Estimated by a model fitted to DFT

* cubic Sc2O3 (Ia-3), Ca on Sc's site next to interstitial Na: ML-estimated HSE06 pair binding energy for Ca_Sc⁻ + Na_i⁺ -> (Ca_Sc–Na_i)⁰ (positive means attraction) 0.37 eV
* h-boron nitride (No. 194), I dopant on a N site complexed with a B-site vacancy: ML-estimated HSE06 pair binding energy for Fermi energy at the valence band edge (positive means attraction) 5.59 eV
* 2H-aluminium nitride, Lu dopant on an Al site complexed with a Nb dopant on an Al site: ML-HSE06 pair binding energy for Lu_Al⁰ + Nb_Al²⁺ -> (Lu_Al–Nb_Al)²⁺ (positive means attraction) 0.11 eV
* alpha-tin(II) oxide (No. 129), Fe dopant on a Sn site complexed with a Re dopant on a Sn site: ML-estimated HSE06 pair binding energy for Fe_Sn⁺ + Re_Sn²⁺ -> (Fe_Sn–Re_Sn)³⁺ (positive means attraction) 0.05 eV
* cubic diamond (carbon), substitutional Si dopant complexed with a F interstitial defect: estimated HSE06 pair binding energy for Fermi energy at the conduction band edge (positive means attraction) -0.22 eV
* c-elemental silicon, K interstitial defect complexed with a Na interstitial defect: ML-estimated HSE06 pair binding energy for neutral defects (positive means attraction) -0.25 eV
* zinc blende indium monophosphide (No. 216), N dopant on a P site complexed with a Si dopant on an In site: ML-estimated HSE06 pair binding energy for Fermi energy at mid-gap (positive means attraction) -0.09 eV
* rutile SnO2 (P42/mnm), C on O's site next to Nb on Sn's site: ML-predicted HSE06 pair binding energy for C_O⁻ + Nb_Sn⁺ + e⁻ -> (C_O–Nb_Sn)⁻ (positive means attraction) 0.64 eV
* monoclinic HfO2 (P21/c), Ag on Hf's site next to Mg on Hf's site: surrogate HSE06 pair binding energy for Ag_Hf⁰ + Mg_Hf⁺ -> (Ag_Hf–Mg_Hf)⁺ (positive means attraction) 0.86 eV
* disilicon dinitride oxide (No. 36), Sr dopant on a Si site complexed with a F interstitial defect: surrogate HSE06 pair binding energy for Sr_Si⁰ + F_i⁰ -> (Sr_Si–F_i)⁰ (positive means attraction) 2.19 eV
* 4H-carborundum (No. 186), Ga dopant on a C site complexed with an O interstitial defect: ML-HSE06 pair binding energy for neutral defects (positive means attraction) 0.93 eV
* wurtzite gallium mononitride, C dopant on a Ga site complexed with a Na interstitial defect: ML-estimated HSE06 pair binding energy for Fermi energy at the conduction band edge (positive means attraction) 0.99 eV